Q: What does ML-r²SCAN give for Hf8Co3Al4 in P-4m2?
A: The spin polarisation of current is 4 %.